A fitted model's guesses for real and hypothetical materials (not simulated directly):

| crystal | functional | remark | electron barrier [eV] |
|---|---|---|---|
| monolayer PtTe2 on 1T-TaS2 | ML-r2SCAN+rVV10 with HSE06 band edges | this method failed a lab check | 0.84 |
| monolayer PdSe2 on PtTe2 | ML-r2SCAN+rVV10 with HSE06 band edges | this method failed a lab check | 0.77 |